# Output of a DFT surrogate for known or invented materials

an ML model of a dielectric-dependent hybrid + SOC predicts that PbGe0.5Hf0.5O3/NaNbO3 on PbSn0.5Ti0.5O3(001) (remark: this method failed a lab check) has a valence band offset Ev(PbHf0.5Ge0.5O3) − Ev(NaNbO3) of 0.66 eV.
an ML model of a dielectric-dependent hybrid + SOC predicts that PbTiO3/LaY0.25Al0.75O3 on NaSbO3(001) (remark: this method failed a lab check) has a valence band offset Ev(PbTiO3) − Ev(LaAl0.75Y0.25O3) of 1.27 eV.
an ML model of a dielectric-dependent hybrid + SOC gives Ba0.5Pb0.5Hf0.5Ti0.5O3/BaSn0.5Hf0.5O3 on AgTaO3(001) (remark: this method failed a lab check) a valence band offset Ev(Ba0.5Pb0.5Hf0.5Ti0.5O3) − Ev(BaHf0.5Sn0.5O3) of 1.14 eV.
an ML model of a dielectric-dependent hybrid + SOC gives β-In0.25Al0.75GaO3/β-Ga1.5Al0.5O3 on β-Al0.75In0.25GaTe3(−201) (remark: this method failed a lab check) a valence band offset Ev(β-Al0.75In0.25GaO3) − Ev(β-Al0.5Ga1.5O3) of 0.00 eV.
an ML model of a dielectric-dependent hybrid + SOC gives Y0.5La0.5ScO3/PbSnO3 on La0.5Y0.5ScO3(001) (remark: this method failed a lab check) a valence band offset Ev(La0.5Y0.5ScO3) − Ev(PbSnO3) of -0.58 eV.
an ML model of a dielectric-dependent hybrid + SOC gives CaTi0.75Sn0.25O3/KNb0.75Ta0.25O3 on GdScO3(001) (remark: this method failed a lab check) a valence band offset Ev(CaSn0.25Ti0.75O3) − Ev(KTa0.25Nb0.75O3) of -0.17 eV.
an ML model of a dielectric-dependent hybrid + SOC predicts that β-AlIn0.5Ga0.5O3/β-Al0.75Ga1.25O3 on β-Ga2O3(010) (remark: this method failed a lab check) has a valence band offset Ev(β-AlIn0.5Ga0.5O3) − Ev(β-Al0.75Ga1.25O3) of -0.07 eV.
an ML model of a dielectric-dependent hybrid + SOC gives NaNbO3/AgTa0.25Nb0.75O3 on AgNbO3(001) (remark: this method failed a lab check) a valence band offset Ev(NaNbO3) − Ev(AgTa0.25Nb0.75O3) of -0.79 eV.
an ML model of a dielectric-dependent hybrid + SOC predicts that β-In0.5Al0.5GaO3/β-AlGa0.75In0.25O3 on β-In0.25Ga1.75O3(−201) (remark: this method failed a lab check) has a valence band offset Ev(β-Al0.5In0.5GaO3) − Ev(β-AlIn0.25Ga0.75O3) of 0.41 eV.
an ML model of a dielectric-dependent hybrid + SOC predicts that Pb0.5Ba0.5TiO3/SrTiO3 on SrTiO3(001) (remark: this method failed a lab check) has a valence band offset Ev(Ba0.5Pb0.5TiO3) − Ev(SrTiO3) of 0.79 eV.
an ML model of a dielectric-dependent hybrid + SOC predicts that SrSn0.25Zr0.75O3/BiLu0.75Sc0.25O3 on CaHfS3(001) (remark: this method failed a lab check) has a valence band offset Ev(SrZr0.75Sn0.25O3) − Ev(BiSc0.25Lu0.75O3) of -1.55 eV.
an ML model of a dielectric-dependent hybrid + SOC predicts that β-Al0.25Ga1.75O3/β-Ga2O3 on β-Al1.5Ga0.5O3(−201) (remark: this method failed a lab check) has a valence band offset Ev(β-Al0.25Ga1.75O3) − Ev(β-Ga2O3) of -0.03 eV.
an ML model of a dielectric-dependent hybrid + SOC gives Bi0.5La0.5ScO3/CaSn0.75Hf0.25O3 on K0.5Na0.5TaO3(001) (remark: this method failed a lab check) a valence band offset Ev(La0.5Bi0.5ScO3) − Ev(CaHf0.25Sn0.75O3) of 1.62 eV.
an ML model of a dielectric-dependent hybrid + SOC gives CaSnO3/YScO3 on NdGaO3(001) (remark: this method failed a lab check) a valence band offset Ev(CaSnO3) − Ev(YScO3) of -0.96 eV.
an ML model of a dielectric-dependent hybrid + SOC gives Pb0.5Sr0.5SnO3/AgNbO3 on Ba0.5Sr0.5Hf0.75Ti0.25O3(001) (remark: this method failed a lab check) a valence band offset Ev(Sr0.5Pb0.5SnO3) − Ev(AgNbO3) of -0.31 eV.
an ML model of a dielectric-dependent hybrid + SOC predicts that β-Ga1.25Al0.75O3/β-Al1.25In0.5Ga0.25O3 on β-Al1.5Ga0.5O3(−201) (remark: this method failed a lab check) has a valence band offset Ev(β-Al0.75Ga1.25O3) − Ev(β-Al1.25In0.5Ga0.25O3) of -0.33 eV.
an ML model of a dielectric-dependent hybrid + SOC gives SrTi0.75Zr0.25O3/KTaO3 on Ba0.5Sr0.5Sn0.25Ge0.75O3(001) (remark: this method failed a lab check) a valence band offset Ev(SrZr0.25Ti0.75O3) − Ev(KTaO3) of 0.24 eV.
an ML model of a dielectric-dependent hybrid + SOC gives β-Ga1.25Al0.75O3/β-AlGa0.5In0.5O3 on β-Al0.75In0.25GaO3(001) (remark: this method failed a lab check) a valence band offset Ev(β-Al0.75Ga1.25O3) − Ev(β-AlIn0.5Ga0.5O3) of -0.11 eV.
an ML model of a dielectric-dependent hybrid + SOC predicts that AgTaO3/AgSbO3 on KTaO3(001) (remark: this method failed a lab check) has a valence band offset Ev(AgTaO3) − Ev(AgSbO3) of -0.15 eV.
an ML model of a dielectric-dependent hybrid + SOC gives PbSn0.5Ti0.5O3/PbZr0.25Sn0.75O3 on BaZr0.75Ti0.25O3(001) (remark: this method failed a lab check) a valence band offset Ev(PbSn0.5Ti0.5O3) − Ev(PbZr0.25Sn0.75O3) of 0.16 eV.
an ML model of a dielectric-dependent hybrid + SOC predicts that β-Ga1.75Al0.25O3/β-Al1.25In0.25Ga0.5O3 on β-Al0.25Ga1.75O3(−201) (remark: this method failed a lab check) has a valence band offset Ev(β-Al0.25Ga1.75O3) − Ev(β-Al1.25In0.25Ga0.5O3) of 0.08 eV.
an ML model of a dielectric-dependent hybrid + SOC predicts that SrTi0.25Sn0.75O3/SrTi0.75Zr0.25O3 on PbTiO3(001) (remark: this method failed a lab check) has a valence band offset Ev(SrSn0.75Ti0.25O3) − Ev(SrZr0.25Ti0.75O3) of -0.46 eV.
an ML model of a dielectric-dependent hybrid + SOC gives CaSnO3/Ca0.5Pb0.5ZrO3 on Ba0.5Sr0.5TiO3(001) (remark: this method failed a lab check) a valence band offset Ev(CaSnO3) − Ev(Ca0.5Pb0.5ZrO3) of -1.90 eV.
an ML model of a dielectric-dependent hybrid + SOC gives PbTiO3/La0.5Y0.5Al0.75Ga0.25O3 on SrTiO3(001) (remark: this method failed a lab check) a valence band offset Ev(PbTiO3) − Ev(La0.5Y0.5Al0.75Ga0.25O3) of 1.38 eV.
an ML model of a dielectric-dependent hybrid + SOC predicts that SrZrO3/PbSnO3 on Ba0.5Pb0.5Hf0.75Sn0.25O3(001) (remark: this method failed a lab check) has a valence band offset Ev(SrZrO3) − Ev(PbSnO3) of -0.96 eV.
an ML model of a dielectric-dependent hybrid + SOC predicts that β-Ga1.5In0.5O3/β-Al1.25In0.5Ga0.25O3 on β-Al0.75In0.25GaO3(−201) (remark: this method failed a lab check) has a valence band offset Ev(β-In0.5Ga1.5O3) − Ev(β-Al1.25In0.5Ga0.25O3) of 0.25 eV.
an ML model of a dielectric-dependent hybrid + SOC predicts that KNbO3/LaGa0.5Sc0.5O3 on LaYO3(001) (remark: this method failed a lab check) has a valence band offset Ev(KNbO3) − Ev(LaGa0.5Sc0.5O3) of 0.40 eV.
an ML model of a dielectric-dependent hybrid + SOC gives β-AlGaO3/β-Ga0.5Al1.5O3 on β-Al2O3(−201) (remark: this method failed a lab check) a valence band offset Ev(β-AlGaO3) − Ev(β-Al1.5Ga0.5O3) of 0.19 eV.
an ML model of a dielectric-dependent hybrid + SOC gives β-Ga1.75Al0.25O3/β-AlYO3 on β-Ga2O3(001) (remark: this method failed a lab check) a valence band offset Ev(β-Al0.25Ga1.75O3) − Ev(β-AlYO3) of 0.13 eV.
an ML model of a dielectric-dependent hybrid + SOC gives β-Al0.5In0.25Ga1.25O3/β-Al1.25Ga0.75O3 on β-Ga2O3(−201) (remark: this method failed a lab check) a valence band offset Ev(β-Al0.5In0.25Ga1.25O3) − Ev(β-Al1.25Ga0.75O3) of 0.43 eV.
an ML model of a dielectric-dependent hybrid + SOC gives NaTaO3/Ca0.5Pb0.5Sn0.75Ge0.25O3 on SrTiO3(001) (remark: this method failed a lab check) a valence band offset Ev(NaTaO3) − Ev(Ca0.5Pb0.5Sn0.75Ge0.25O3) of -1.20 eV.
an ML model of a dielectric-dependent hybrid + SOC gives LaIn0.75Sc0.25O3/KTaO3 on KNbO3(001) (remark: this method failed a lab check) a valence band offset Ev(LaSc0.25In0.75O3) − Ev(KTaO3) of 0.23 eV.